ML estimates for materials that may not exist (not calculations).

At the ML-r2SCAN+U level, La4Cu3WO12 [P63/mmc, no. 194] shows a hole mass of 6.8 m_e.
At the ML-r2SCAN with HSE06 band edges level, an O vacancy defect in LaY2TaO7 [Cmcm, no. 63] (remark: further charges may be stable) shows a transition level above valence band (0/-1) of 4.56 eV.
At the ML-hybrid DFT (HSE06) level, an Ag substitutional on O in Ca2(C2O4)Cl2·2H2O [C2/m, no. 12] (remark: further charges may be stable) shows a transition level above valence band (+1/0) of 3.21 eV.
According to ML-r2SCAN+rVV10, Tl2Sr3Br8 [C2/m] has a hole mass of 2.88 m_e.